Estimated by a model fitted to DFT

We ran ML-HSE06 on O on the C site paired with a C vacancy, q = -2 in 4H-SiC and found that its diffusion barrier is 3.87 eV.

When Be on the Ce site next to interstitial Mn in ceria (CeO2) (Fm-3m) is calculated with ML-predicted HSE06 (remark: shallow levels aren't counted), the transition level above valence band (+4/+3) is 0.87 eV.

When arsenic hopping via vacancies in ZrO2 (P42/nmc) (tetragonal, on Zr's site, paired with a vacancy of Zr, charge -3) is calculated with ML-predicted HSE06, the diffusion barrier is 3.24 eV.

We ran ML-HSE06 on a nearest-neighbor pair of an iron atom at an interstitial site and sulfur replacing an oxygen atom in quartz-type GeO2 (remark: shallow levels aren't counted) and found that its transition level above valence band (+2/+1) is 2.21 eV.

We ran estimated HSE06 on the Cd_Si-C_i pair in α-quartz SiO2 (P3221) (remark: shallow levels aren't counted) and found that its -2/-4 thermodynamic level (from VBM) is 6.96 eV.

When Zr_int with charge +4 in Sc2O3 (bixbyite) is calculated with ML-predicted HSE06, the kinetic barrier to long-range diffusion is 2.38 eV.

We ran ML-r2SCAN on vacancy-mediated Pt_Si (V_Si partner) with charge 0 in Si (diamond-cubic) and found that its migration barrier is 1.45 eV.

When K on the N site paired with a N vacancy in TiN (rock-salt) is calculated with estimated r2SCAN, the kinetic barrier to long-range diffusion is 3.57 eV.

When the Fe-on-Al substitution next to C at a site normally held by O in rhombohedral LaAlO3 is calculated with ML-estimated HSE06 (remark: shallow levels aren't counted), the ε(+1/0) referenced to the valence band edge is 2.84 eV.

We ran estimated HSE06 on Cl hopping via vacancies in GaAs (F-43m) (zinc-blende, on As's site, paired with a vacancy of As, charge +1) and found that its rate-limiting migration barrier is 2.62 eV.

When vacancy-mediated Te_Cu (V_Cu partner) in fcc Cu is calculated with ML-predicted r2SCAN, the hopping barrier for long-range diffusion is 0.78 eV.

We ran ML-estimated HSE06 on a nearest-neighbor pair of Cd on the Ga site and a Cd atom occupying a Ga site in β-Ga2O3 (remark: shallow levels aren't counted) and found that its position of the +1/0 level above the VBM is 0.65 eV.

When the P_O-V_Al complex in θ-Al2O3 is calculated with ML-predicted HSE06, the energy released by the reaction P_O(+3) + v_Al(+1) → P_O–v_Al(+4) is 8.02 eV.

When the Ca_In-Ge_In complex in bixbyite In2O3 is calculated with estimated HSE06 (remark: shallow levels aren't counted), the transition level above valence band (+1/0) is 0.47 eV.

We ran ML-HSE06 on the C_Si substitutional defect next to a single La atom replacing Ge in SiGe, ordered as zinc blende (the real alloy is random) and found that its pair binding energy (C_Si(0) + La_Ge(+1) → C_Si–La_Ge(+1)) is 1.08 eV.

When a nearest-neighbor pair of Fe on the Si site and Fe on the Si site in orthorhombic Si2N2O is calculated with ML-estimated HSE06, the binding energy (positive if they attract) (Fe_Si(-2) + Fe_Si(-1) → Fe_Si–Fe_Si(-3)) is -1.06 eV.